1. Y2Mn5V4AgPd8 [P-4m2]: ML-r²SCAN formation enthalpy -0.4 eV per atom
2. orthorhombic Ni2Ga2O5 [P2221]: ML-r²SCAN+U formation enthalpy -1.7 eV per atom
3. monoclinic C6H4FeP6O2 [P21/m]: ML-r²SCAN+rVV10 formation enthalpy -0.2 eV per atom
4. rhombohedral Mg6Ti2NiW7 [R-3m]: ML-r²SCAN formation enthalpy 0.1 eV per atom
5. orthorhombic Cs2Ba2Li7O17 [Pnnm]: ML-r²SCAN+rVV10 formation enthalpy -1.5 eV per atom
6. tetragonal MgAuSb [I-4c2]: ML-r²SCAN+rVV10 formation enthalpy -0.4 eV per atom
7. rhombohedral BaHfAs2 [R-3m]: ML-r²SCAN formation enthalpy -1.3 eV per atom
8. tetragonal Y4ZnFe4B8Pd3 [I-4m2]: ML-r²SCAN formation enthalpy -0.5 eV per atom
9. rhombohedral CaHfAs2Rh2 [R3m]: ML-r²SCAN+rVV10 formation enthalpy -1.0 eV per atom
10. monoclinic BaY2Te4 [P2/m]: ML-r²SCAN formation enthalpy -1.8 eV per atom
11. orthorhombic CeV2O5 [Pbam]: ML-r²SCAN formation enthalpy -3.1 eV per atom
12. triclinic Co24AuNd5O34(O2) [P1]: ML-r²SCAN0 formation enthalpy -1.7 eV per atom